Estimated by a model fitted to DFT

formula & method & remark & result \\
\hline
Ti$_{3}$InN(100) deposited on ScAl$_{3}$(110) & ML-r²SCAN+rVV10 & - & separation work 2.9 J m-2 \\
Pt(100) deposited on ZrPtGe(001) & ML-r²SCAN+rVV10 & - & separation work 4.5 J m-2 \\
Immm Na2PtO2(010) on Ia-3 Pr2O3(110) & ML-r²SCAN+rVV10 & - & separation work 1.3 J m-2 \\
P63/mmc V2AlC(0001) on Pnma Ni2Si(101) & ML-r²SCAN+rVV10 & - & separation work 4.9 J m-2 \\
Pt(111) deposited on BiOCl(001) & ML-r²SCAN+rVV10 & this method failed a lab check: work of separation & separation work 0.5 J m-2 \\
NbSi$_{2}$(0001) deposited on NaHF$_{2}$(01$\bar{1}$2) & ML-r²SCAN+rVV10 & this method failed a lab check: work of separation & separation work 0.8 J m-2 \\
YSe(100) deposited on Si$_{3}$Ge(110) [diamond structure (100)] & ML-r²SCAN+rVV10 & this method failed a lab check: work of separation & separation work 1.7 J m-2 \\
TbTe(100) deposited on Pt(100) & ML-r²SCAN+rVV10 & - & separation work 3.2 J m-2 \\
Nb$_{2}$B$_{3}$(010) deposited on Ag(100) & ML-r²SCAN+rVV10 & - & separation work 2.7 J m-2 \\
Nb$_{3}$Si$_{2}$(100) deposited on CuGaS$_{2}$(101) & ML-r²SCAN+rVV10 & this method failed a lab check: work of separation & separation work 2.3 J m-2 \\
SrMoO$_{3}$(110)–Ca(001) interface & ML-r²SCAN+rVV10 & this method has passed no lab check, and failed one on pairs that react & ideal work of separation (W$_{sep}$) 1.7 J m-2 \\
P63/mmc La(0001) on Cmc21 WP2(010) & ML-r²SCAN+rVV10 & - & separation work 2.9 J m-2 \\
HoTl(100) deposited on La$_{3}$TaO$_{7}$(100) & ML-r²SCAN+rVV10 & this method failed a lab check: work of separation & separation work 1.9 J m-2 \\
Sr$_{3}$P$_{2}$O$_{8}$(01$\bar{1}$2) deposited on Nb$_{2}$O$_{5}$(100) & ML-r²SCAN+rVV10 & - & separation work 0.9 J m-2 \\
Cr$_{3}$C$_{2}$(001) deposited on Rh(111) & ML-r²SCAN+rVV10 & - & separation work 5.3 J m-2 \\
P-3m1 Ta2C(0001) on Fm-3m Pd(111) & ML-r²SCAN+rVV10 & - & separation work 5.7 J m-2 \\